{"compound": "Zr₂PtAuAl₂", "space_group": "No. 187", "method": "ML-r²SCAN", "Drude plasma frequency [eV]": 4.25}
{"compound": "HfBa(111)", "space_group": "No. 221", "method": "ML-r²SCAN", "E_surf [J m⁻²]": 0.46}